# Predictions of a model fitted to DFT for real and hypothetical materials

film of Pt(001) on HfSi(210)
functional: ML-r2SCAN+rVV10
interfacial distance: 1.42 angstrom

Ga2 Mo1 Pt1 (Cmcm)
functional: ML-r2SCAN
cohesive energy (E$_{coh}$): 4.59 eV/atom

SnF4 (Cmmm)
functional: ML-r2SCAN+rVV10 shifted to the HSE06 gap
birefringence value (Δn) at λ = 589 nm: 0.051

Gd3 Mn1 S7 Y1 (P6$_3$)
functional: ML-r2SCAN and HSE06
maximum e$_{31}$,f of a clamped film: 0.49 C m⁻²